Machine-learning estimates, not calculations

[ML-predicted hybrid DFT (HSE06)] 3C-SiC (space group F-43m, no. 216), arsenic-oxygen pair (As(Si)–O(i)): complex binding energy for n-type limit, E_F = E_c (energy cost of separating the pair) = 0.01 eV
[ML-hybrid DFT (HSE06)] monoclinic HfO2 (space group P21/c), B on Hf's site next to Na on Hf's site (remark: shallow levels aren't counted): (-2/-4) CTL above the VBM = 2.23 eV